Estimates from a network trained on simulations for real and hypothetical materials

When DyPd2Si2 (I4/mmm) is calculated with ML-r²SCAN, the electrical resistivity at 300 K is 14.4 uOhm cm. When NiRh$_{2}$Sn$_{4}$ (C2, #5) is calculated with ML-r²SCAN+rVV10, the estimated band gap is 0.00 eV. We ran ML-r²SCAN+rVV10 on amorphous Si67P22B7Al4 oxide (remark: a learned potential made the glass) and found that its mass per unit volume is 2.27 g/cm^3. When PtTaC (Pmmn, #59) is calculated with ML-r²SCAN, the free-carrier plasma frequency is 5.32 eV.